Surrogate-model predictions

{"formula": "Im-3m Cs(100) on Cmcm TaB(111)", "xc": "surrogate r2SCAN+rVV10", "ideal work of separation [J m-2]": 1}
{"formula": "Fm-3m YH2(111)/Cmc21 MoP2(010) interface", "xc": "surrogate r2SCAN+rVV10", "ideal work of separation [J m-2]": 2}
{"formula": "Fm-3m Au(100) on Fd-3m ScNi2(110)", "xc": "surrogate r2SCAN+rVV10", "ideal work of separation [J m-2]": 3.4}
{"formula": "Pnma PtSi(011)/P63/mmc Cd(10-10) interface", "xc": "surrogate r2SCAN+rVV10", "ideal work of separation [J m-2]": 1.8}
{"formula": "Pm-3m HfRu(100)/I-42m Cu2ZnGeS4(001) interface", "xc": "surrogate r2SCAN+rVV10", "remark": "this method failed a lab check: work of separation", "ideal work of separation [J m-2]": 2.9}
{"formula": "Au(001)/NbC(001) (rock salt structure) interface", "xc": "surrogate r2SCAN+rVV10", "remark": "this method has passed no lab check, and failed one on pairs that react", "ideal work of separation [J m-2]": 2}
{"formula": "P6422 TaSi2(0001) on Pm-3m FeRh(111)", "xc": "surrogate r2SCAN+rVV10", "ideal work of separation [J m-2]": 4}
{"formula": "Pmmn CuTe(001)/Fm-3m PtSn2(111) interface", "xc": "surrogate r2SCAN+rVV10", "ideal work of separation [J m-2]": 0.5}
{"formula": "Fm-3m Pd(100)/P63/mcm Sc5Si3(10-10) interface", "xc": "surrogate r2SCAN+rVV10", "ideal work of separation [J m-2]": 4.6}
{"formula": "C2/m Ni3Sn4(001)/R-3m Cs2O(0001) interface", "xc": "surrogate r2SCAN+rVV10", "remark": "this method failed a lab check: work of separation", "ideal work of separation [J m-2]": 0.5}
{"formula": "Fm-3m DyH2(110)/Pm-3n Mo3Ge(100) interface", "xc": "surrogate r2SCAN+rVV10", "ideal work of separation [J m-2]": 2.6}
{"formula": "Fm-3m LiCl(100) on I4/mmm SrO2(001)", "xc": "surrogate r2SCAN+rVV10", "ideal work of separation [J m-2]": 0.7}
{"formula": "Pnnm FeAs2(101)/P4/nmm PrOI(001) interface", "xc": "surrogate r2SCAN+rVV10", "ideal work of separation [J m-2]": 0.3}
{"formula": "Pm-3m LuMg(100)/Pnma Sn2S3(001) interface", "xc": "surrogate r2SCAN+rVV10", "remark": "this method failed a lab check: work of separation", "ideal work of separation [J m-2]": 4.5}
{"formula": "R-3m Ti8C5(01-12)/I4/mmm TiAl3(001) interface", "xc": "surrogate r2SCAN+rVV10", "ideal work of separation [J m-2]": 3.1}
{"formula": "Pna21 CdP2(100)/Pnma NaMgF3(101) interface", "xc": "surrogate r2SCAN+rVV10", "ideal work of separation [J m-2]": 0.5}
{"formula": "Fd-3m TiW(100) [bcc (100)] on P-3m1 CaCd2P2(0001)", "xc": "surrogate r2SCAN+rVV10", "remark": "this method failed a lab check: work of separation", "ideal work of separation [J m-2]": 2.2}
{"formula": "Sb(0001)/N-ended MoN(11−20) (δ-MoN structure) interface", "xc": "surrogate r2SCAN+rVV10", "remark": "this method has passed no lab check, and failed one on pairs that react", "ideal work of separation [J m-2]": 0.4}
{"formula": "P63/mmc Re(10-10)/Fm-3m NdSb(100) interface", "xc": "surrogate r2SCAN+rVV10", "ideal work of separation [J m-2]": 2.6}
{"formula": "Ni(001)/NaCl(110) (rock salt structure) interface", "xc": "surrogate r2SCAN+rVV10", "remark": "this method failed a lab check: a work of adhesion's change between two substrates", "ideal work of separation [J m-2]": 0.7}
{"formula": "P63/mmc Hf2S(10-12)/Cmcm SrSn(010) interface", "xc": "surrogate r2SCAN+rVV10", "ideal work of separation [J m-2]": 1.4}
{"formula": "I4/mmm Hf3Te2(001)/I41/amd SrCu2O2(100) interface", "xc": "surrogate r2SCAN+rVV10", "remark": "this method failed a lab check: work of separation", "ideal work of separation [J m-2]": 0.6}
{"formula": "P6/mmm FeSn(10-10)/Pm-3m LaPd3(111) interface", "xc": "surrogate r2SCAN+rVV10", "ideal work of separation [J m-2]": 2.2}
{"formula": "P63/mmc SrAgP(10-12)/P-3m1 MgBe2N2(10-11) interface", "xc": "surrogate r2SCAN+rVV10", "ideal work of separation [J m-2]": 0.7}
{"formula": "Im-3m Cs(100) on Pm-3m CsBr(110)", "xc": "surrogate r2SCAN+rVV10", "remark": "this method failed a lab check: work of separation", "ideal work of separation [J m-2]": 0.3}
{"formula": "P63/mmc Ti(10-11)/Fm-3m BaO(100) interface", "xc": "surrogate r2SCAN+rVV10", "remark": "this method failed a lab check: work of separation", "ideal work of separation [J m-2]": 1.9}
{"formula": "I4/mmm TiH2(112) on Pmn21 Te2SO7(010)", "xc": "surrogate r2SCAN+rVV10", "remark": "this method failed a lab check: work of separation", "ideal work of separation [J m-2]": 0.8}
{"formula": "Pt(111)/MgO(001) (rock salt structure) interface", "xc": "surrogate r2SCAN+rVV10", "remark": "this method failed a lab check: a work of adhesion's change between two substrates", "ideal work of separation [J m-2]": 1.1}
{"formula": "P42/mnm CrO2(100)/P63mc CdSe(10-10) interface", "xc": "surrogate r2SCAN+rVV10", "remark": "this method failed a lab check: work of separation", "ideal work of separation [J m-2]": 0.8}
{"formula": "Pm-3m ScRh3(110)/P63/mmc Zr(0001) interface", "xc": "surrogate r2SCAN+rVV10", "ideal work of separation [J m-2]": 5.2}
{"formula": "Fm-3m CoSi2(110)/P21/c Pt5Se4(001) interface", "xc": "surrogate r2SCAN+rVV10", "ideal work of separation [J m-2]": 2}
{"formula": "Pm-3m CoAl(110) on Pmn21 Cu2ZnSiS4(010)", "xc": "surrogate r2SCAN+rVV10", "remark": "this method failed a lab check: work of separation", "ideal work of separation [J m-2]": 1.2}